# A fitted model's guesses for possibly hypothetical materials (not calculations)

With ML-r2SCAN, we obtain for Nb4Co4Si7 [I4/mmm] a log moment slope with log volume of 7.60.